In4C3 [I-43d], (3 2 1) slab
functional: ML-DFT (r2SCAN)
isotropic part of the surface stress tensor (positive for tension): 0.4 N/m

Y2Sr3InMg5 [P-6m2], (0001) slab
functional: ML-DFT (r2SCAN)
isotropic part of the surface stress tensor (positive for tension): 0.4 N/m

AlTaO4 [P2/c], (11-1) surface
functional: ML-r2SCAN+U
isotropic part of the surface stress tensor (positive for tension): 2.5 N/m

barium zinc pyrophosphate (BaZnP2O7) [P-1], (1 0 -1) slab
functional: ML-DFT (r2SCAN)
isotropic part of the surface stress tensor (positive for tension): 0.6 N/m

Co4ZnGa3 [P4/mmm], (1 0 1) slab
functional: ML-DFT (r2SCAN)
isotropic part of the surface stress tensor (positive for tension): 1.4 N/m

Ti4C [Cmmm], (1 1 0) slab
functional: ML-DFT (r2SCAN)
isotropic part of the surface stress tensor (positive for tension): 1.5 N/m

Zr3Sc7Ge4 [C2/m], (1 0 0) slab
functional: ML-DFT (r2SCAN)
isotropic part of the surface stress tensor (positive for tension): 1.2 N/m

CaNiO2 [I41/amd], (0 0 1) slab
functional: ML-r2SCAN+U
isotropic part of the surface stress tensor (positive for tension): 2.7 N/m